# Values estimated by a neural network for real and hypothetical materials (not simulated directly)

When crystalline Mo3GaN4 on amorphous HfO2 with 4.5 O/nm² between them is calculated with ML-r²SCAN (remark: a learned potential made the glass), the ideal work of separation with unrelaxed surfaces is 3.80 J/m2.